Task: estimate the ML-r²SCAN result for FrKRbNaTa4O12 (P3m1).
Answer: conduction-band effective mass 0.60 m₀

Q: What does ML-r2SCAN+rVV10 give for Lu2HgSiO6 (C2/c)?
A: The conduction-band effective mass is 0.70 m₀.

Q: What does ML-r2SCAN+rVV10 give for IrTeI (P21/m)?
A: The conduction-band effective mass is 0.46 m₀.

Q: What does ML-r2SCAN+rVV10 give for C12H8N2O4Pt2 (C2/c)?
A: The conduction-band effective mass is 3.2 m₀.